Estimates for ideal, clean interfaces

Calculations on cubic MgAu (111) on a tetragonal MnIr (101) substrate with ML-estimated r²SCAN+rVV10 yield a work of separation per unit area of 2.6 J/m^2. With ML-estimated r²SCAN+rVV10, we obtain for fcc copper (111) on a c-BN (111)A substrate (remark: this method failed a lab check: work of separation) a work of separation per unit area of 2 J/m^2.